Surrogate-model predictions

{"formula": "o-HfO2", "sg": "Pca21", "case": "one S atom in place of a host O atom immediately neighbouring C on the O sublattice", "xc": "ML-HSE06", "fixed-charge binding energy (q = +1) [eV]": 1.65}
{"formula": "wurtzite GaN", "case": "substitutional C on the N sublattice next to a N_i interstitial", "xc": "estimated HSE06", "neutral-state association energy [eV]": 2.59}
{"formula": "α-Al2O3", "sg": "R-3c", "case": "Mn interstitial and Ca occupying one Al site side by side", "xc": "surrogate HSE06", "binding energy (Fermi level at the conduction band's bottom) [eV]": 0.03}
{"formula": "3C-SiC", "case": "Co_Si + V_Si complex in the 0 charge state", "xc": "ML-estimated r2SCAN", "migration energy [eV]": 4.23}
{"formula": "diamond cubic Si", "sg": "Fd-3m", "case": "Ag at a site normally held by Si immediately neighbouring Bi at a site normally held by Si", "xc": "surrogate HSE06", "remark": "shallow levels aren't counted", "E(+1/0) − E_VBM [eV]": 0.33}
{"formula": "β-Ga2O3", "case": "N occupying one O site and the Te_O substitutional defect on neighbouring sites", "xc": "estimated HSE06", "remark": "shallow levels aren't counted", "+3/+2 ionization level above the VBM [eV]": 1.47}
{"formula": "InGaZnO4", "sg": "P2/m", "case": "nearest-neighbour configuration of a single P atom replacing Ga and the Mn_Ga substitutional defect, an ordered alloy", "xc": "surrogate HSE06", "remark": "shallow levels aren't counted", "ε(+2/0) above the valence band maximum [eV]": 2.91}
{"formula": "bixbyite In2O3", "sg": "Ia-3", "case": "S_O-Sn_In pair", "xc": "ML-estimated HSE06", "binding energy (positive if they attract) (S_O(0) + Sn_In(+1) → S_O–Sn_In(+1)) [eV]": -0.02}
{"formula": "cubic diamond (C)", "case": "Si-on-C substitution and B at a site normally held by C on neighbouring sites", "xc": "surrogate HSE06", "remark": "shallow levels aren't counted", "thermodynamic +1/0 level above the valence band [eV]": 0.29}
{"formula": "monoclinic ZrO2", "case": "Mo substituting for Zr with Ca at a site normally held by Zr as its nearest neighbour", "xc": "ML-predicted HSE06", "remark": "shallow levels aren't counted", "transition level above valence band (+2/0) [eV]": 0.87}
{"formula": "bulk hexagonal BN", "case": "Cl on N moving with a neighbouring V_N [+3]", "xc": "surrogate r2SCAN", "migration barrier [eV]": 5.24}
{"formula": "quartz (SiO2)", "sg": "P3221", "case": "O interstitial beside an Al atom occupying a Si site", "xc": "estimated HSE06", "binding energy of the pair in charge state -1 [eV]": 0.21}